Learned estimates of DFT results.

[ML-r²SCAN+rVV10 with HSE06 band edges] Os(0001) bonded to CaF2(110): electron injection barrier = 4.57 eV
[ML-r²SCAN+rVV10 with HSE06 band edges] Co(0001) bonded to Ca-terminated CaZrO3(010): electron injection barrier = 1.93 eV
[ML-r²SCAN+rVV10 with HSE06 band edges] Ce(111) bonded to YF3(111): electron injection barrier = 2.78 eV
[ML-r²SCAN+rVV10 with HSE06 band edges] V(110) on LaPO4(001) (monazite structure): electron injection barrier = 2.57 eV
[ML-r²SCAN+rVV10 with HSE06 band edges] Mg(0001) bonded to anatase-structured TiO2(001): electron injection barrier = -0.06 eV
[ML-r²SCAN+rVV10 with HSE06 band edges] CuPd(110) bonded to rutile-structured GeO2(100): electron injection barrier = -0.14 eV
[ML-r²SCAN+rVV10 with HSE06 band edges] Os(0001) bonded to YAlO3(010): electron injection barrier = 4.08 eV
[ML-r²SCAN+rVV10 with HSE06 band edges] Ta(110) bonded to BaO-terminated BaZrO3(001): electron injection barrier = 0.45 eV